Rough figures, taken from calculations and perturbed at random.

The short answer is that the approximate HSE06 migration barrier (in all three dimensions) for W(i) migration in bixbyite scandia (q=+2, unpaired electrons: 2) is about 2.5 eV.
As for B(i) migration in ordered crystalline IGZO (q=+3), the migration barrier (along [0 1 0]) with approximate r²SCAN comes out at about 1.13 eV.
Note on Al(i) migration in zinc-blende boron arsenide (q=+1) (remark: In r2SCAN a form with the displaced host atom further from the guest, or the host further rearranged, lies up to 0.7 eV below the lowest compact form): migration barrier (in all three dimensions) with approximate r²SCAN is 0.74 eV.
The approximate r²SCAN value of the migration barrier (within the (0 0 1) plane) for P migration by the vacancy mechanism in AlN (P63mc, wurtzite, on N's site, paired with a vacancy of N, charge +1) is 5.12 eV.
If approximate HSE06 is used for B(i) migration in α-quartz silicon dioxide (q=-1) (remark: The r2SCAN search in the smaller supercell gave a path whose top lies 0.4 eV above this path's highest saddle in that same cell), the resulting migration barrier (in all three dimensions) is 2.4 eV.
System: Ar migration by the interstitial mechanism in GeO2 (P3121, α-quartz, charge 0); functional: approximate r²SCAN; migration barrier (along [0 0 1]): about 0.35 eV.
The short answer is that the approximate HSE06 migration barrier (along [0 1 0]) for S migration by the interstitial mechanism in InGaZnO4 (P2/m, ordered crystalline, charge 0) is 0.25 eV.
Turning to Ni-vacancy-assisted migration of Ni-site Co in orthorhombic nickel monosilicide, the approximate r²SCAN migration barrier (along [0 1 0]) amounts to about 2.93 eV.
When Te-vacancy-assisted migration of Te-site Cl in cadmium telluride (CdTe) (q=+3) (remark: The guest and the vacancy have formal charges of one sign, so they may repel, and be kept together only by the definition; The lowest form's or the saddle's largest moves, in the smaller cell and then in HSE06, add up to over 0.8 Å, so HSE06's value is less sure) is treated with approximate r²SCAN, the migration barrier (in all three dimensions) is 1.4 eV.
The migration barrier (in all three dimensions) for Ni(i) migration in bixbyite yttria (q=0), according to approximate HSE06, is 1.78 eV.
